Values estimated by a neural network for known or invented materials (not first-principles results):

* Ti3Re (space group Cmmm): ML-r²SCAN elastic constant C13 114 GPa
* ErAgPb (space group P-62m): ML-r²SCAN elastic constant C13 57 GPa
* Sr2ScGeSe5 (space group Cmc21): ML-r²SCAN+rVV10 elastic constant C13 30 GPa
* La12Cu5Sn (space group Immm): ML-r²SCAN elastic constant C13 29 GPa
* Ga2Fe2CoNi12Pt2 (space group I4/mmm): ML-r²SCAN elastic constant C13 169 GPa
* KAgCrO4 (space group P21/m): ML-r²SCAN elastic constant C13 25 GPa
* Ca2Pt3CuAs4 (space group P-4m2): ML-r²SCAN elastic constant C13 98 GPa
* SrSeF (space group C2/m): ML-r²SCAN+rVV10 elastic constant C13 33 GPa
* C12H8Cu2FeN8 (space group C2/c): ML-r²SCAN+rVV10 elastic constant C13 22 GPa
* WFeAg4 (space group P4/mmm): ML-r²SCAN elastic constant C13 108 GPa
* Ba(VO)2(HSnO3)2(SnO3)2 (space group P21/c): ML-r²SCAN+U elastic constant C13 49 GPa
* CaNiRuGe2 (space group I-4m2): ML-r²SCAN elastic constant C13 72 GPa
* Mg16H16N6Ag8 (space group C2): ML-r²SCAN+rVV10 elastic constant C13 36 GPa
* SrSc2S4 (space group Cccm): ML-r²SCAN+rVV10 elastic constant C13 39 GPa
* CaZn2Sn2 (space group P21/m): ML-r²SCAN elastic constant C13 34 GPa
* Y3PdGe2Al3 (space group P-62m): ML-r²SCAN elastic constant C13 63 GPa
* VSb2Pt9 (space group P4/mmm): ML-r²SCAN elastic constant C13 174 GPa
* Sr2CrVS5 (space group P21): ML-r²SCAN elastic constant C13 33 GPa
* Zr2RhGa3 (space group Cm): ML-r²SCAN elastic constant C13 85 GPa
* InY3Pt4 (space group Pm): ML-r²SCAN elastic constant C13 90 GPa
* Bi2OIrRh4B2 (space group P4/mbm): ML-r²SCAN elastic constant C13 140 GPa
* Li3Mg2TaO6 (space group C2/m): ML-r²SCAN elastic constant C13 43 GPa
* Ba2N2S (space group C2/c): ML-r²SCAN elastic constant C13 31 GPa
* CoPt4Cu (space group P4/mmm): ML-r²SCAN elastic constant C13 193 GPa
* NaClO4 (sodium perchlorate) (space group Pnma): ML-r²SCAN elastic constant C13 15 GPa
* Ge13H11CoNO6 (space group P-1): ML-r²SCAN+rVV10 elastic constant C13 13 GPa
* Sr2VO(AsO4)2 (space group Cc): ML-r²SCAN+U elastic constant C13 59 GPa
* Ta2NbCrN4 (space group C2/m): ML-r²SCAN elastic constant C13 186 GPa
* LaIr2Al3 (space group Cmcm): ML-r²SCAN elastic constant C13 83 GPa
* TiCoIrPt (space group Pmmm): ML-r²SCAN elastic constant C13 181 GPa
* VAu5Ge (space group P4/mmm): ML-r²SCAN elastic constant C13 113 GPa
* α-Fe6Ga5: ML-r²SCAN elastic constant C13 75 GPa